This document contains no calculations or measurements, only machine-learned estimates of what each named method would give. Some random noise has been added.

Within ML-predicted r2SCAN, the relaxed work of separation (cost per unit area of detaching the film, with the impurity on the more favourable face) for Sb(0001) bonded to RuB2(110) (ruthenium diboride structure) with F at 6.8 atoms per nm² in between (remark: not checked against measurements) comes to 0.0 J/m².
As for the nearest-neighbour configuration of substitutional Zn on the Zr site and the Fe_Hf substitutional defect in HfZrO4 (Pc), the pair dissociation energy (energy needed to split the neutral pair into isolated neutral defects) with ML-predicted HSE06 comes out at about 0.7 eV.
Density functional theory with ML-predicted r2SCAN puts the relaxed adhesion energy (work per area to split the interface, minimized over which surface keeps the impurity) for TiN(001) in contact with monazite-type LaPO4(010) across an interface containing B at an areal density of 10.4 nm^-2 (remark: not checked against measurements) at 0.7 J/m2.
Note on an interstitial S atom where Bi meets Si(001) (remark: an idealized interface): solute segregation energy (energy with the dopant at its preferred interface site less that with it in the semiconductor) with ML-predicted r2SCAN is -2.3 eV.
ML-predicted HSE06 | a pair of adjacent defects in ZrSiO4 (I41/amd) comprising one Zn atom in an interstitial position and the H_i defect | binding energy (drop in energy from two distant neutral defects to one neutral pair) | 0.2 eV
Turning to the Eu (bcc)/SiGe(001) interface with the In_Si substitutional defect (remark: an idealized interface), the ML-predicted r2SCAN segregation energy amounts to about -1.4 eV.
Question: For germanium containing one Na atom in an interstitial position and an extra Fe atom between lattice sites as nearest neighbours, what is the neutral-pair binding energy (positive when the pair is more stable than its separate neutral parts) in ML-predicted HSE06? Answer: 1.1 eV.
Property: binding energy (cost of moving the two defects far apart, all species neutral); system: substitutional Zn on the In site directly beside interstitial Mn in InP; ML-predicted HSE06 value: 1.74 eV.
In the ML-predicted HSE06 description of the 1NN complex of the B interstitial with substitutional Al on the Sr site in tetragonal SrTiO3, the binding energy (cost of moving the two defects far apart, all species neutral) is about 1.27 eV.
Our ML-predicted HSE06 estimate of the pair stabilization energy (energy saved by combining two neutral defects into a neutral complex) for one Bi atom in place of a host O atom paired with the Al_i defect at nearest-neighbour distance in bixbyite Sc2O3 is 3.0 eV.
